However they are worded, all statements below give machine-learned estimates of the named method's results, not calculations or measurements. Some random noise has been added.

For reference, the ML-estimated hybrid DFT (HSE06) neutral-interstitial binding energy for the complex formed when the Cr_i defect joins a single Mg4V defect in germanium is 2.1 eV.
Going by ML-estimated hybrid DFT (HSE06), the complex binding energy (neutral pair from neutral constituents, positive means attraction) for Zr on Ga's site next to interstitial O in wurtzite GaN (P63mc) should be 3.0 eV.
This section concerns the Sn (100)/CuAl2-structured Mo2B (101) interface with O at 0.25 monolayer coverage (remark: not checked against measurements), whose relaxed adhesion energy (work per area to split the interface, minimized over which surface keeps the impurity) in ML-estimated DFT (r2SCAN) is about 1.9 J/m^2.
[ML-estimated DFT (r2SCAN)] The segregation energy per dopant atom for a single Au interstitial at the boundary between Si (110) and a film of Zr5Ge3 (remark: an idealized interface) is about -3.3 eV.
With the ML-estimated hybrid DFT (HSE06) functional, the pairing energy (neutral defects, positive = bound) for Cl on P's site next to interstitial Nb in zinc-blende GaP (F-43m) works out to about 0.6 eV.
ML-estimated DFT (r2SCAN) | Ni (111)/TaN-terminated TaN (11-21) (ε-TaN type) with O at an areal density of 2.9 nm^-2 between film and substrate (remark: not checked against measurements) | relaxed separation energy per unit area | about 2.3 J/m^2
Note that the ML-estimated r2SCAN+rVV10 work of separation after relaxation for rock salt-structured TiC (110) covered first with a sheet density of 8.8e14 P atoms per cm² and then with NiAl (110) (remark: this method has passed no lab check, and failed one on pairs that react) is 1.6 J/m^2.
The ML-estimated DFT (r2SCAN) number for the interface segregation energy of Al at an interstitial site at the Ta5Si3 (relaxed from COD 1528331)/Ge (100) interface (remark: an idealized interface) is about -2.82 eV.
Estimated dopant segregation energy (best interface site relative to the semiconductor interior, negative if the interface is preferred) for the Ga_Si substitutional defect at the buried interface of Zr-covered Si (111) (remark: an idealized interface) (ML-estimated DFT (r2SCAN)): -1.0 eV.
This section concerns a defect pair of B on a lattice site and Br on a lattice site in Si-I, whose binding energy E_b (positive means attraction) for neutral defects in ML-estimated hybrid DFT (HSE06) is 1.83 eV.
The value we adopt for the ML-estimated hybrid DFT (HSE06) binding energy of the complex for neutral pair from neutral constituents (energy released on pairing) of Mn_Al-Sc_i in θ-aluminum(III) oxide (#12) is 3.1 eV.
As for a pair made of N on the O site and an interstitial H atom in rhombohedral LaAlO₃ (R-3c), the binding energy (positive if they attract) (between neutral defects) with ML-estimated hybrid DFT (HSE06) comes out at 4.72 eV.
Method: ML-estimated hybrid DFT (HSE06); property: interstitial trapping energy (energy before capture minus energy after, neutral charge states throughout); structure: an interstitial Ti atom bound to a dopant-vacancy complex of composition Bi2V in diamond cubic Si (Fd-3m); value: 1.4 eV.
The ML-estimated DFT (r2SCAN) value of the interfacial segregation energy (energy at the preferred interface site, taking the semiconductor interior as zero) for an interface between La3Sn7 and Ge (100) containing substitutional P (remark: an idealized interface) is -1.7 eV.
The ML-estimated DFT (r2SCAN) prediction for the relaxed separation work of NiAl (110) deposited over 4.5e14 atoms/cm² of O on Al-terminated 211 MAX-structured Ti2AlC (0001) (remark: not checked against measurements) is 1.95 J/m^2.
In the case of Cr at an interstitial site where a-Lu0.8Nb0.2O1.7 meets Ge (100) (remark: an idealized interface; a learned potential made the glass), the best-site segregation energy from ML-estimated DFT (r2SCAN) is -1.6 eV.
The ML-estimated r2SCAN+rVV10 data give the relaxed work of adhesion for an overlayer of Co (0001) on molybdenum disilicide-structured WSi2 (001) with H at 9.7 atoms per nm² at the buried interface (remark: this method has passed no lab check, and failed one on pairs that react) as 2.6 J/m^2.
